Machine-learned estimates follow: all values approximate what the named method would give, and none is a calculation or measurement. Some random noise has been added.

For the interfacial work of separation for Ir(111) bonded to delafossite-type PtCoO2(01-12) with 4.3e14 N atoms per square centimetre in between (remark: this method has passed no lab check, and failed one on pairs that react), the ML-estimated r2SCAN+rVV10 value is 1.6 J/m2.
The ML-estimated r2SCAN functional places the relaxed adhesion energy (work per area to split the interface, minimized over which surface keeps the impurity) for an interface holding an amount of B equivalent to 0.90 ML between Au(001) and W2C(101) (ζ-Fe2N structure) (remark: not checked against measurements) at 1.41 J/m2.
ML-estimated r2SCAN | an overlayer of Al(111) on rock salt-type HfC(110) with C impurities at 4.4e14 cm⁻² at the buried interface (remark: not checked against measurements) | relaxed interfacial work of separation | 2.9 J/m2
The ML-estimated r2SCAN+rVV10 functional places the relaxed separation work for Pb(111) bonded to V-ended 211 MAX-type V2AlC(0001) with 8.6 atoms of F per square nanometre in between (remark: this method has passed no lab check, and failed one on pairs that react) at about 0.8 J/m².
The ML-estimated r2SCAN+rVV10 prediction for the work of separation after relaxation of Au(111) on rock salt-type NbC(110) with 0.85 ML of H where the two meet (remark: this method has passed no lab check, and failed one on pairs that react) is 1.2 J/m2.
At the ML-estimated r2SCAN+rVV10 level, the work of adhesion (energy per area to part the interface into relaxed surfaces, leaving the impurity where the energy is lower) for NiAl(110) on Co2Si-type Ni2Si(210) with Cl at 13.7 atoms per nm² trapped beneath the film (remark: this method has passed no lab check, and failed one on pairs that react) is 1.3 J/m2.
The ML-estimated r2SCAN+rVV10 number for the relaxed separation work (lower of the values for leaving the impurity on the film or on the substrate) of an overlayer of Au(001) on VB(111) (CrB structure) with S impurities at 1.9e14 cm⁻² at the buried interface (remark: this method has passed no lab check, and failed one on pairs that react) is 2.06 J/m2.
The ML-estimated r2SCAN data give the interfacial work of separation for Ga(010) on Nb2O5(111) (B-type pentoxide structure) with 1.50 ML of F trapped beneath the film (remark: not checked against measurements) as about 1.0 J/m2.
Here the interfacial work of separation (both surfaces relaxed, impurity retained by the one that binds it more strongly) for Cd(0001) in contact with ReB2(10-10) (rhenium diboride structure) across an interface containing B at a coverage of 1/2 ML (remark: not checked against measurements) is given by ML-estimated r2SCAN as about 1.31 J/m².
Modelling Pt(001) on monoclinic tungsten trioxide-type WO3(010) with C impurities at 9.0e14 cm⁻² where the two meet (remark: this method failed a lab check: a work of adhesion's change between two substrates) with ML-estimated r2SCAN+rVV10, one finds that the relaxed separation work is 0.4 J/m2.
At the ML-estimated r2SCAN+rVV10 level, the interfacial work of separation (both surfaces relaxed, impurity retained by the one that binds it more strongly) for a layer of Mo(110) on a substrate of La2SiO5(100) (X1 oxyorthosilicate structure) with 8.6 atoms of S per square nanometre sandwiched between them (remark: this method failed a lab check: a work of adhesion's change between two substrates) is 0.75 J/m2.
